Surrogate-model predictions

We ran surrogate r2SCAN+rVV10 on FeSn (20-21) on monoclinic HfZrO4 (001) [ferroelectric hafnia (100)] (remark: this method failed a lab check: work of separation) and found that its work of separation (WoS) is 0.77 J/m². We ran surrogate r2SCAN+rVV10 on Pm-3m VIr3(100) on P213 CoSi(100) and found that its work of separation (WoS) is 5.01 J/m². We ran surrogate r2SCAN+rVV10 on YRh2 (111) on HfGe2 (010) and found that its work of separation (WoS) is 3.37 J/m². We ran surrogate r2SCAN+rVV10 on WC (10-10) on HfSe2 (0001) (remark: this method failed a lab check: work of separation) and found that its work of separation (WoS) is 0.4 J/m². When LuMg (100) on Cr3C (011) is calculated with surrogate r2SCAN+rVV10, the work of separation (WoS) is 3.92 J/m². We ran surrogate r2SCAN+rVV10 on I-4 Ni3P(110) on Fd-3m MgCu2(110) and found that its work of separation (WoS) is 3.01 J/m². When R-3m NaHoS2(0001) on Amm2 La4O4Se3(100) is calculated with surrogate r2SCAN+rVV10, the work of separation (WoS) is 0.75 J/m². We ran surrogate r2SCAN+rVV10 on I41md NbAs(001) on Pnma PdSi(101) and found that its work of separation (WoS) is 3.9 J/m². We ran surrogate r2SCAN+rVV10 on BAsO4 (100) on YPtSb (110) and found that its work of separation (WoS) is 1.08 J/m². We ran surrogate r2SCAN+rVV10 on hexagonal La (0001) on Mo (100) and found that its work of separation (WoS) is 3.36 J/m². When Ti5Al2C3 (0001) on CaAg (010) is calculated with surrogate r2SCAN+rVV10, the work of separation (WoS) is 1.95 J/m². We ran surrogate r2SCAN+rVV10 on LiZn (111) on Pt2B (0001) and found that its work of separation (WoS) is 2.73 J/m². We ran surrogate r2SCAN+rVV10 on VP (10-10) on SrTa4O11 (10-12) (remark: this method failed a lab check: work of separation) and found that its work of separation (WoS) is 1.03 J/m². When Fm-3m HfO2(110) on Fm-3m MgS(100) is calculated with surrogate r2SCAN+rVV10, the work of separation (WoS) is 0.52 J/m². When Pd3Sn (110) on NbIr3 (100) is calculated with surrogate r2SCAN+rVV10, the work of separation (WoS) is 4.43 J/m². We ran surrogate r2SCAN+rVV10 on R-3m Bi3Se4(0001) on Pm-3m MgAg(100) and found that its work of separation (WoS) is 1.81 J/m². We ran surrogate r2SCAN+rVV10 on R-3m B6As(0001) on P63/mmc Zr2N2S(0001) and found that its work of separation (WoS) is 2.91 J/m². We ran surrogate r2SCAN+rVV10 on Mg (10-11) on TiTc (111) and found that its work of separation (WoS) is 2.62 J/m². When TmAu (111) on CaCl2 (110) is calculated with surrogate r2SCAN+rVV10 (remark: this method failed a lab check: work of separation), the work of separation (WoS) is 0.72 J/m². When MgSe2 (110) on TlI (001) is calculated with surrogate r2SCAN+rVV10, the work of separation (WoS) is 0.72 J/m². When SrRuO3 (010) on Rb2HgO2 (001) is calculated with surrogate r2SCAN+rVV10 (remark: this method failed a lab check: work of separation), the work of separation (WoS) is 1.78 J/m². When Na3P (0001) on rhombohedral Al2O3 (0001) is calculated with surrogate r2SCAN+rVV10, the work of separation (WoS) is 2.3 J/m². We ran surrogate r2SCAN+rVV10 on Cd (0001) on ThNi2 (10-11) and found that its work of separation (WoS) is 1.89 J/m². We ran surrogate r2SCAN+rVV10 on P6/mmm ScB2(0001) on I-43d Y2C3(110) and found that its work of separation (WoS) is 3.75 J/m².